Predictions of a model fitted to DFT for known or invented materials.

Calculations on TiNb2Fe3C6 (Immm) with ML-r²SCAN yield a formation energy of -0.18 eV/atom.

With an ML model of a dielectric-dependent hybrid + SOC, we obtain for β-Al₀.₅In₀.₂₅Ga₁.₂₅O₃/β-AlGaO₃ grown on β-Al₀.₇₅In₀.₂₅GaO₃(001) (remark: this method failed a lab check) a hole barrier from the first layer into the second of 0.17 eV.

Calculations on the (11-21) surface of Ba3Au2In3 (P-62m) with an ML model of the study of adsorption in HSE06 (starting from r2SCAN's structures) yield an adsorption energy of H by HSE06 of -0.22 eV.

With ML-r²SCAN, we obtain for CsLiSe (P4/nmm) an electronic permittivity of 3.97.

With ML-r²SCAN, we obtain for a-Sr₀.₄₇Si₀.₃₄Al₀.₁₃Ti₀.₀₆O₁.₄₇ (remark: a learned potential made the glass) a formation energy of -3.20 eV/atom.

With ML-r²SCAN, we obtain for Mg₅Ba₂Sn (I4/mcm) a formation energy of -0.22 eV/atom.

With ML-r²SCAN, we obtain for a-In₀.₄₅Sn₀.₂₉Zn₀.₂₆Ox (remark: a learned potential made the glass) a static dielectric constant of 15.4.

Calculations on a MnGa₂Si₃(100) slab (Pbcn) with ML-r²SCAN yield a work function of 4.60 eV.